These calculated values have been blurred a little, so none is exact

β-Ga₂O₃, interstitial S (Sᵢ) diffusion, neutral charge state | approximate HSE06 | migration barrier (along [0 1 0]): 0.38 eV
monoclinic HfO2 (P21/c), C on O's site next to Lu on Hf's site | approximate HSE06 | binding energy (positive if they attract) (C_O(+4) + Lu_Hf(-1) → C_O–Lu_Hf(+3)): 1.23 eV
HfZrO4 (Pc), Si on Hf's site next to interstitial H, an ordered alloy | approximate HSE06 | binding energy (positive if they attract) (between neutral defects): 0.94 eV
wurtzite GaN, Fe_Ga-Sc_Ga associate | approximate HSE06 | binding energy (positive if they attract) (Fe_Ga(0) + Sc_Ga(0) + h⁺ → Fe_Ga–Sc_Ga(+1)): -0.08 eV
4H-SiC (P63mc), P on C's site next to a vacancy of C | approximate HSE06 | binding energy (positive if they attract) (Fermi level at the valence band's top): -0.59 eV
alpha-quartz SiO2 (P3221), As on Si's site next to C on Si's site | approximate HSE06 | binding energy (positive if they attract) (As_Si(+1) + C_Si(0) → As_Si–C_Si(+1)): 0.22 eV
θ-Al₂O₃, interstitial He (Heᵢ) diffusion, neutral charge state | approximate r²SCAN | migration barrier (along [0 1 0]): 0.52 eV
wurtzite AlN (P6₃mc), Si_Al-Nᵢ associate | approximate HSE06 (remark: the host may rearrange around Si_Al–N_i(-2)) | transition level above valence band (0/-2): 4.66 eV
InGaZnO4 (P2/m), Sn on In's site next to W on In's site, an ordered alloy | approximate HSE06 (remark: Sn_In–W_In(+4) may not be converged; W_In(+3) may not be converged) | binding energy (positive if they attract) (Sn_In(+1) + W_In(+3) → Sn_In–W_In(+4)): -0.98 eV
β-Si3N4 (P63/m), O on N's site next to P on Si's site | approximate HSE06 | transition level above valence band (+2/0): 1.67 eV